Surrogate-model predictions

We ran surrogate r²SCAN+rVV10 on the cubic Au (111)/tetragonal Hf2Si (101) interface and found that its work of separation is 3.6 J/m².

When the tetragonal Fe2B (101)/rhombohedral Ba3Nb2O8 (01-12) interface is calculated with surrogate r²SCAN+rVV10 (remark: this method failed a lab check: work of separation), the work of separation is 0.7 J/m².

We ran surrogate r²SCAN+rVV10 on the monoclinic TaAs2 (10-1)/SnSe (100) [Pnma] interface (remark: this method failed a lab check: work of separation) and found that its work of separation is 0.4 J/m².

We ran surrogate r²SCAN+rVV10 on the cubic Pt (100)/orthorhombic NiSi (001) interface and found that its work of separation is 4.9 J/m².